Estimates from a network trained on simulations for materials that may not exist:

| compound | symmetry | case | method | formation energy of a pair of neighbouring anti-site defects [eV] |
|---|---|---|---|---|
| AlHf3S | Cmcm, orthorhombic | Al and Hf on each other's sites, charge: 0 | ML-r2SCAN | 2.9 |
| IrTmSi | Pnma, orthorhombic | Ir and Si on each other's sites, charge: 0 | ML-r2SCAN | 2.8 |
| ZrMg2O4 | P4_322, tetragonal | Zr and Mg on each other's sites, charge: 0 | ML-r2SCAN | 1.0 |
| MgSc3 | Pm-3n, cubic | Mg and Sc on each other's sites, charge: 0 | ML-r2SCAN | 0.4 |
| MoFe2Ni4 | Immm | Fe and Mo on each other's sites, charge: 0 | ML-r2SCAN | -0.1 |
| Pd8Si2S | C2/m, monoclinic | Pd and Si on each other's sites, charge: 0 | ML-r2SCAN | 2.4 |
| W7V | P4/mmm, tetragonal | V and W on each other's sites, charge: 0 | ML-r2SCAN | 0.0 |
| GaSr2BaO4F | I4/mcm, tetragonal | Ba and Sr on each other's sites, charge: 0 | ML-r2SCAN | 0.9 |
| HfCo2Al5 | I4/mmm | Hf and Co on each other's sites, charge: 0 | ML-r2SCAN | 2.6 |
| Ge4Se3 | R-3m, rhombohedral | Ge and Se on each other's sites, charge: 0 | ML-r²SCAN+rVV10 | 1.0 |
| TaMnP | Pnma | Mn and Ta on each other's sites, charge: 0 | ML-r2SCAN | 1.6 |
| Rh3Cr2N | P-6m2, hexagonal | Rh and Cr on each other's sites, charge: 0 | ML-r2SCAN | 0.8 |
| LaAsCo | Pnma, orthorhombic | As and Co on each other's sites, charge: 0 | ML-r2SCAN | 2.4 |
| Au2IrO3 | Pm | Au and Ir on each other's sites, charge: 0 | ML-r2SCAN | 2.2 |
| LiSbAt4 | C2/m | Li and At on each other's sites, charge: 0 | ML-r2SCAN | 1.7 |
| BeAg2SiTe4 | I-42m, tetragonal | Ag and Be on each other's sites, charge: 0 | ML-r2SCAN | 0.1 |
| InPdSm | P-62m, hexagonal | In and Pd on each other's sites, charge: 0 | ML-r2SCAN | 1.1 |
| Ca3InCrO6 | R-3c | Cr and In on each other's sites, charge: 0 | ML-r²SCAN+U | 1.4 |
| RhTa14S2 | R-3, rhombohedral | Rh and Ta on each other's sites, charge: 0 | ML-r2SCAN | 0.5 |
| Y2CuSb4 | C2/m | Y and Cu on each other's sites, charge: 0 | ML-r²SCAN+rVV10 | 2.8 |
| YIr4Si2 | Fd-3m | Ir and Si on each other's sites, charge: 0 | ML-r2SCAN | 2.7 |
| Ca3Sr8Ba | P-31m, trigonal | Sr and Ba on each other's sites, charge: 0 | ML-r2SCAN | -0.2 |
| TiAc3Sb5 | P6_3/mcm, hexagonal | Ac and Ti on each other's sites, charge: 0 | ML-r²SCAN+rVV10 | 3.5 |
| PdCu3 | Cmcm, orthorhombic | Cu and Pd on each other's sites, charge: 0 | ML-r2SCAN | 0.1 |